| Formula | Symmetry | Theory | F_vib including zero-point energy at 200 K [meV/atom] |
|---|---|---|---|
| W3Pd5 | Cmmm, orthorhombic | ML-DFT-r2SCAN | 2 |
| MgGa2H8 | P-3m1, trigonal | ML-r2SCAN+rVV10 | 148 |
| LuY2BiO7 | Cmcm, orthorhombic | ML-DFT-r2SCAN | 46 |
| CoZn6 | Fm-3m | ML-DFT-r2SCAN | 1 |